Formula, Symmetry, Case, Theory, Remark, Result
Zn4Pt3Zr2, C2/m, -, ML-DFT-r2SCAN, -, formation energy -0.7 eV/atom
IrSiB6 (110) surface, Cmce, from the bulk band edges, ML-DFT-HSE06, -, ionization potential (IP) 5.3 eV
Zn9Ge8Ta2O30, R3, Zn antisite on the O site, ML-r2SCAN with HSE06 band edges, further charges may be stable, charge-state transition level (0/-) referenced to the VBM 3.9 eV
Hg2AuZr3, Pmma, "neutral Au vacancy defect, Au-rich", ML-DFT-r2SCAN, -, defect formation energy 2.3 eV
interface of β-In0.25Ga1.75O3 with β-In0.5Ga1.5O3 (substrate: β-Al0.25In0.25Ga1.5O3(010)), -, -, an ML model of a dielectric-dependent hybrid + SOC, this method failed a lab check, conduction band discontinuity ΔE_c (positive if higher in β-In0.5Ga1.5O3) -0.2 eV
Ag4CuIr2 (0001) surface, R-3m, -, ML-DFT-r2SCAN, -, work function Φ 4.4 eV
MnTi2Ge2, P4/mbm, "Ge_Mn–Mn_Ge double antisite, charge: 0", ML-DFT-r2SCAN, -, energy cost of swapping two nearby atoms 1.9 eV
AlCr3, P1, -, ML-r2SCAN+rVV10, -, formation energy 0.0 eV/atom
Ca3MgZnSbIr2, Pm, -, ML-DFT-r2SCAN, -, K_0 67 GPa
NiPd6Ge, P4/mmm, -, ML-DFT-r2SCAN, -, intraband plasma frequency 3.6 eV
xenotime-type LaPO4, -, "Nb replacing La, in the growth that favours it most", ML-r2SCAN with HSE06 band edges, further charges may be stable, E_form (E_F at midgap) 2.4 eV
V2HgO6 (010) surface, P-1, from the bulk band edges, ML-DFT-HSE06, -, ionization potential (IP) 8.5 eV
Pt9OsNi8Co2, I4/m, -, ML-DFT-r2SCAN, -, formation energy -0.1 eV/atom
ScGe(001) contact on BaTiF6(10-10), -, -, ML-r2SCAN+rVV10 with HSE06 band edges, this method failed a lab check, electron Schottky barrier 0.4 eV
tetragonal YSi2(101) on an Al(111) substrate, -, -, ML-r2SCAN+rVV10, this method failed a lab check, W_sep 1.7 J/m²
InScS3 (010) surface, Cmc2_1, -, ML-r2SCAN+rVV10, -, ionization potential (IP) 6.8 eV
Cd7ZnTe8, F-43m, Li on Zn's site, ML-r2SCAN+rVV10 with HSE06 band edges, further charges may be stable, charge-state transition level (0/-) referenced to the VBM 0.1 eV
MgSiAs2, P-4m2, Mg vacancy, ML-r2SCAN with HSE06 band edges, further charges may be stable, charge-state transition level (0/-) referenced to the VBM 0.5 eV
Au3In on AlGaN2(0001), -, -, ML-r2SCAN with HSE06 band edges, this method failed a lab check, electron Schottky barrier 1.7 eV
Cd2TeO, I-42d, Te antisite on the Cd site, ML-r2SCAN+rVV10 with HSE06 band edges, further charges may be stable, charge-state transition level (0/-) referenced to the VBM 0.9 eV
a-Hf0.5Ge0.5O1.71N0.19/InGaAs2 stack, -, -, ML-r2SCAN with hybrid band edges, a learned potential made the glass; this method failed a lab check, conduction-edge offset (Hf0.5Ge0.5O1.71N0.19 minus InGaAs2) 2.3 eV
fergusonite VYO4, -, at 300 K, ML-DFT-r2SCAN, -, lattice thermal conductivity κ_pure of isotopically pure material 6 W/(m·K)
ReTi on a-Al2O3, -, -, ML-DFT-r2SCAN, a learned potential made the glass, work per unit area to separate the interface without relaxation 3.3 J/m²
bilayer Cr3Cl4, -, -, ML-r2SCAN+rVV10, this method failed a lab check, work of separation W_sep 0.23 J/m²